Compound, Symmetry, Theory, K0 [GPa]
Rh4Si3, Pnma, ML-r²SCAN, 223